Estimated by a model fitted to DFT

formula  system  method  remark  transition level above valence band (+3/+1) [eV]
monoclinic HfO2  vacancy–nitrogen complex (V_O–N_i)  surrogate HSE06  shallow levels aren't counted  1.59